Estimates, from a fitted model

ML-estimated isotropic shear modulus [GPa]
Cr2Ga0.5Al0.5C, 100
Nb2Ge, 100
Pd6Si, 53
Bi0.9Mg0.1, 10
SO2F2, 5.2
Sc3V2Si3, 80
RhAl2 (space group P6222, no. 180), 80
Zr3GeC2, 120
SiAlPt2, 72
Er2Zr2O7, 90
Cu0.6Au0.4, 39
Sm2SrFe2O7, 74
LiMgF3, 52
P0.99Te0.01, 20
Cu2Ga0.02Ge0.98Se3, 23
HfN0.7948P0.1403, 140